Surrogate-model predictions (not simulated directly):

Al3Se2S2 (R-3m)
functional: ML-DFT (r2SCAN)
bulk modulus K: 31.6 GPa

Rb2AgI3 (Pnma, orthorhombic)
functional: ML-r2SCAN+rVV10
bulk modulus K: 14.4 GPa

AlB3 (P63/mmc, hexagonal)
functional: ML-DFT (r2SCAN)
bulk modulus K: 184 GPa

Rb2BaGeTe4 (I-42m)
functional: ML-r2SCAN+rVV10
bulk modulus K: 19.6 GPa

Y4Pd3Cu (Pmm2, orthorhombic)
functional: ML-DFT (r2SCAN)
bulk modulus K: 85 GPa

ScZrAsTe3 (Pmmm, orthorhombic)
functional: ML-DFT (r2SCAN)
bulk modulus K: 62 GPa

K7Zn2SiGe22N25 (P-1, triclinic)
functional: ML-DFT (r2SCAN)
bulk modulus K: 80 GPa

Li2PuBr6 (P-31m, trigonal)
functional: ML-DFT (r2SCAN)
bulk modulus K: 13.7 GPa

Fe3Ag2Ga (P4/mmm, tetragonal)
functional: ML-DFT (r2SCAN)
bulk modulus K: 129 GPa

Y6Pd9RhAu2 (C2, monoclinic)
functional: ML-DFT (r2SCAN)
bulk modulus K: 120 GPa

ZnZrTe (P4/nmm, tetragonal)
functional: ML-DFT (r2SCAN)
bulk modulus K: 62 GPa

CsGaTe2 (C2/m, monoclinic)
functional: ML-r2SCAN+rVV10
bulk modulus K: 14.8 GPa

C7H9CuMo3N5O10 (P21/m, monoclinic)
functional: ML-r2SCAN+rVV10
bulk modulus K: 34.6 GPa

Ca2BiIrO6 (R-3, rhombohedral)
functional: ML-DFT (PBEsol)
bulk modulus K: 137 GPa

Co8Os3Pt5 (P4/mmm, tetragonal)
functional: ML-DFT (r2SCAN)
bulk modulus K: 243 GPa

Ga16RhPb7S32 (Cm, monoclinic)
functional: ML-DFT (r2SCAN)
bulk modulus K: 32.2 GPa